Surrogate-model predictions

Formula	System	Functional	E_b for neutral pair from neutral constituents (energy released on pairing) [eV]
4H-SiC	(Mo_Si + P_Si) complex	ML-predicted hybrid DFT (HSE06)	1.06